Surrogate-model predictions

## LuRh2 (100) (Fd-3m) grown on SrMnO3 (100) (Pm-3m)
ML-r²SCAN+rVV10 results
remark: this method failed a lab check: work of separation
ideal work of separation: 3.73 J/m2

## NdSe (100) (Fm-3m) grown on C (0001) (P63/mmc)
ML-r²SCAN+rVV10 results
ideal work of separation: 0.42 J/m2

## R-3m Ti8C5(01-12) on P-4m2 AlInAs2(001) [zincblende (100)]
ML-r²SCAN+rVV10 results
remark: this method failed a lab check: work of separation
ideal work of separation: 1.97 J/m2

## Cd(0001) on V-ended V2AlC(0001) (211 MAX structure)
ML-r²SCAN+rVV10 results
remark: this method has passed no lab check, and failed one on pairs that react
ideal work of separation: 2.63 J/m2

## SiSe2 (010) (Ibam) grown on CuI (110) (F-43m)
ML-r²SCAN+rVV10 results
ideal work of separation: 0.16 J/m2

## Ni(001) on BaF2(111) (fluorite structure)
ML-r²SCAN+rVV10 results
remark: this method failed a lab check: a work of adhesion's change between two substrates
ideal work of separation: 0.67 J/m2

## Mo3Ge (110) (Pm-3n) grown on ScAl3 (110) (Pm-3m)
ML-r²SCAN+rVV10 results
ideal work of separation: 4.56 J/m2

## Ti2AlN (0001) (P63/mmc) grown on Dy2O2Te (101) (I4/mmm)
ML-r²SCAN+rVV10 results
remark: this method failed a lab check: work of separation
ideal work of separation: 2.28 J/m2

## Pnma Ir2Si(010) on P63/m Nb3Te4(10-10)
ML-r²SCAN+rVV10 results
ideal work of separation: 2.05 J/m2

## P63/mmc V2AlC(0001) on R-3m Ti8C5(01-12)
ML-r²SCAN+rVV10 results
ideal work of separation: 4.15 J/m2

## P212121 GeF2(011) on F-43m ZrCoBi(110)
ML-r²SCAN+rVV10 results
ideal work of separation: 1.01 J/m2

## Pd3Te2 (010) (Cmcm) grown on Li3Sb (110) (Fm-3m)
ML-r²SCAN+rVV10 results
remark: this method failed a lab check: work of separation
ideal work of separation: 1.37 J/m2

## TbZn (100) (Pm-3m) grown on BN (0001) (P63/mmc)
ML-r²SCAN+rVV10 results
remark: this method failed a lab check: work of separation
ideal work of separation: 0.9 J/m2

## GeTe (100) (Fm-3m) grown on NiO (100) (Fm-3m)
ML-r²SCAN+rVV10 results
ideal work of separation: 0.84 J/m2

## ScPt (111) (Pm-3m) grown on Sc5Si3 (0001) (P63/mcm)
ML-r²SCAN+rVV10 results
ideal work of separation: 3.57 J/m2

## CaSe (100) (Fm-3m) grown on CuAlTe2 (110) (I-42d)
ML-r²SCAN+rVV10 results
ideal work of separation: 0.46 J/m2

## MgI2 (0001) (P-3m1) grown on NdAlO3 (10-11) (R-3c)
ML-r²SCAN+rVV10 results
ideal work of separation: 0.31 J/m2

## LaCu2 (0001) (P6/mmm) grown on MoO2 (100) (P42/mnm)
ML-r²SCAN+rVV10 results
ideal work of separation: 2.6 J/m2

## TiRu (100) (Pm-3m) grown on CdZnTe2 (112) (P-4m2) [zincblende (110)]
ML-r²SCAN+rVV10 results
remark: this method failed a lab check: work of separation
ideal work of separation: 2.21 J/m2

## P63/mmc Ti3SiC2(0001) on I4/mcm CoSn2(100)
ML-r²SCAN+rVV10 results
ideal work of separation: 3.08 J/m2

## R-3c Zr3O(0001) on I4/mcm Mo5Si3(110)
ML-r²SCAN+rVV10 results
ideal work of separation: 4.14 J/m2

## P63/mmc InSe(0001) on Pnnm InS(010)
ML-r²SCAN+rVV10 results
ideal work of separation: 0.21 J/m2

## ScAs (100) (Fm-3m) grown on Hf5Te4 (110) (I4/m)
ML-r²SCAN+rVV10 results
ideal work of separation: 1.08 J/m2

## HfSi2 (001) (Cmcm) grown on Tb (0001) (P63/mmc)
ML-r²SCAN+rVV10 results
ideal work of separation: 3.2 J/m2

## I41/amd Zr9S2(001) on Pm-3m Sc3InN(100)
ML-r²SCAN+rVV10 results
ideal work of separation: 2.76 J/m2

## P4/mmm PdHg(111) on P42/mnm Ti2N(110)
ML-r²SCAN+rVV10 results
ideal work of separation: 4.07 J/m2

## F-43m GaAs(110) on I-42m Cu2CdGeSe4(001)
ML-r²SCAN+rVV10 results
ideal work of separation: 0.45 J/m2

## SnSe (100) (Pnma) grown on SrZnF4 (112) (I41/a)
ML-r²SCAN+rVV10 results
ideal work of separation: 0.34 J/m2

## TiAl3 (001) (I4/mmm) grown on Pb2OClF (010) (Cmme)
ML-r²SCAN+rVV10 results
remark: this method failed a lab check: work of separation
ideal work of separation: 0.69 J/m2

## CrB (010) (Cmcm) grown on SrAg5 (0001) (P6/mmm)
ML-r²SCAN+rVV10 results
ideal work of separation: 2.61 J/m2

## PrPt2 (111) (Fd-3m) grown on Au (111) (Fm-3m)
ML-r²SCAN+rVV10 results
ideal work of separation: 2.84 J/m2

## TaN (100) (Fm-3m) grown on Zr9S2 (001) (I41/amd)
ML-r²SCAN+rVV10 results
ideal work of separation: 3.36 J/m2